Predictions of a model fitted to DFT for possibly hypothetical materials

[ML-DFT (r2SCAN)] Ag1 Ba3 Zn1 [C2/m]: lowest bulk plasmon energy = 7.5 eV
[ML-DFT (r2SCAN)] Al1 Cu1 Ga1 Hf1 Ti3 Zn5 [Pmmm]: lowest bulk plasmon energy = 15.4 eV
[ML-DFT (r2SCAN)] In1 Mg1 Pa1 Rh2 Zr2 [Immm]: lowest bulk plasmon energy = 14.0 eV
[ML-DFT (r2SCAN)] Cr1 Ir2 Mg1 [P4/mmm]: lowest bulk plasmon energy = 16.5 eV
[ML-DFT (r2SCAN)] Ga1 Ge1 Rh1 [Ima2]: lowest bulk plasmon energy = 17.9 eV
[ML-DFT (r2SCAN)] Al1 Cu2 Ta1 [Cm]: lowest bulk plasmon energy = 17.6 eV
[ML-DFT (r2SCAN)] Fe7 Hf3 Pd2 [R-3m]: lowest bulk plasmon energy = 12.8 eV
[ML-DFT (r2SCAN)] B2 Ga1 Sc2 [Cmmm]: lowest bulk plasmon energy = 17.3 eV
[ML-DFT (r2SCAN)] YMg3Rh8 [R3m]: lowest bulk plasmon energy = 10.4 eV
[ML-DFT (r2SCAN)] Mg8 Mn3 Pt2 Ru1 Si5 [P4/mmm]: lowest bulk plasmon energy = 17.1 eV
[ML-DFT (r2SCAN)] Rh1 Ru2 Sc3 Sn3 [P-62m]: lowest bulk plasmon energy = 15.2 eV
[ML-DFT (r2SCAN)] Ag3 H4 Mg2 Pt1 [P-4m2]: lowest bulk plasmon energy = 9.2 eV
[ML-DFT (r2SCAN)] Ni1 Ru2 Sc4 Zn1 [R-3m]: lowest bulk plasmon energy = 13.0 eV
[ML-DFT (r2SCAN)] La8PdGa2 [C2/m]: lowest bulk plasmon energy = 11.0 eV
[ML-DFT (r2SCAN)] Rh3AuGe4 [Pm]: lowest bulk plasmon energy = 18.9 eV
[ML-DFT (r2SCAN)] SrPd4Si4 [I4/m]: lowest bulk plasmon energy = 14.5 eV